Learned estimates of DFT results for real and hypothetical materials (not calculations):

[ML-r2SCAN] CrFePd2Al2 (P3m1, no. 156): shear modulus = 56 GPa
[ML-r²SCANh] K3In2Te4 (P-1, no. 2): formation energy from the elements = -0.96 eV atom⁻¹
[ML-r²SCAN+rVV10 with HSE06 band edges] P4/nmm Ba2OTe(001) on P63/m PrBr3(11-20) (remark: 4f levels left out): valence-band edge of Ba2OTe above that of PrBr3 = 3.34 eV
[ML-r2SCAN] Zr2ZnGa3 (R-3): formation energy from the elements = -0.57 eV atom⁻¹